A fitted model's guesses for known or invented materials:

ML-DFT (r2SCAN) predicts that Mn4Co2Au6C9N3 (No. 160) has a ΔHf of 0.07 eV/atom.
ML-DFT (r2SCAN) gives a neutral Bi monovacancy (V_Bi) in Rh3Bi2As2 (No. 12) (Bi-rich) a ΔEf of 1.47 eV.
ML-DFT (r2SCAN) gives Ti6WSn (Amm2) a K0 of 127 GPa.
ML-hybrid DFT (HSE06) gives Tb2TaNbO8 (No. 5) (remark: 4f levels left out) an estimated Eg of 5.12 eV.